Rough figures, taken from calculations and perturbed at random

approximate HSE06 predicts that Si substituting for Al in the first coordination shell of the N_O substitutional defect in rhombohedral LaAlO3 has a binding energy (positive if they attract) (N_O(0) + Si_Al(+1) → N_O–Si_Al(+1)) of 0.04 eV.

approximate HSE06 predicts that a nearest-neighbor pair of a missing O atom and N at an O site in hexagonal La2O3 (P-3m1) (remark: a level of N_O–v_O may be missing) has a binding energy (positive if they attract) (between neutral defects) of 2.2 eV.

approximate HSE06 gives a complex of In replacing a Cd atom and In replacing a Cd atom in zinc-blende CdTe a charge-neutral pair binding energy of 0.06 eV.

approximate HSE06 gives H at an interstitial site directly beside Re on the W sublattice in 2H-WSe2 (remark: the donor level of Re_W is probably too deep) a E_B (neutral) of 0.58 eV.

approximate HSE06 gives Zn on Ga's site next to Zn on Ga's site in β-Ga2O3 a pair binding energy (Zn_Ga(0) + Zn_Ga(0) → Zn_Ga–Zn_Ga(0)) of 0.61 eV.

approximate HSE06 predicts that Y substituting for Al in the first coordination shell of F occupying one O site in α-Al2O3 (R-3c) has a binding energy (positive if they attract) (F_O(+1) + Y_Al(0) → F_O–Y_Al(+1)) of 0.47 eV.

approximate HSE06 predicts that La in place of one Hf atom paired with substitutional Sc on the Hf sublattice in polar orthorhombic HfO2 (remark: the host may rearrange around La_Hf–Sc_Hf(+1); the host may rearrange around La_Hf(+1)) has a binding energy (positive if they attract) (La_Hf(+1) + Sc_Hf(0) → La_Hf–Sc_Hf(+1)) of 0.83 eV.

approximate HSE06 gives a nearest-neighbor pair of a V_C vacancy and substitutional B on the C sublattice in 3C-SiC a binding energy at E_F = the conduction band's bottom of 0.61 eV.

approximate HSE06 predicts that N on the O sublattice immediately neighbouring Ag on the Zn sublattice in wurtzite ZnO (remark: the host may rearrange around N_O(+3)) has a fixed-charge binding energy (q = +3) of 1.59 eV.

approximate HSE06 gives Al on Zr's site next to Sc on Zr's site in monoclinic ZrO2 a pair binding energy for a Fermi level at the conduction band's bottom of 0.26 eV.

approximate HSE06 predicts that a nearest-neighbor pair of Hf at a Si site and B replacing a Si atom in β-Si3N4 (P63/m) (remark: some electrons of B_Si–Hf_Si(-3) may be the host's own; some electrons of Hf_Si(-2) may be the host's own) has a binding energy at E_F = the conduction band's bottom of -0.38 eV.

approximate HSE06 predicts that a Zn_In substitution beside a F atom occupying an O site in bixbyite In2O3 has a binding energy of the complex formed via F_O(+1) + Zn_In(-1) → F_O–Zn_In(0) of 0.85 eV.

approximate HSE06 gives a vacancy on the nitrogen site beside beryllium at a boron site in hexagonal BN a neutral complex dissociation energy of 5.71 eV.

approximate HSE06 predicts that a N_O substitution beside Al replacing a Si atom in α-quartz SiO2 has a neutral binding energy of 2.03 eV.

approximate HSE06 predicts that gallium on the magnesium site next to a magnesium vacancy in MgO (Fm-3m) has a binding energy (positive if they attract) (Ga_Mg(+1) + v_Mg(-1) → Ga_Mg–v_Mg(0)) of 0.48 eV.

approximate HSE06 gives La replacing a Sr atom next to a Mg_Ti substitution in antiferrodistortive SrTiO3 (remark: sensitive to the host's soft mode; the perfect host can distort, which the reference lacks; the host may rearrange around Mg_Ti(0)) a binding energy (positive if they attract) (between neutral defects) of 2.53 eV.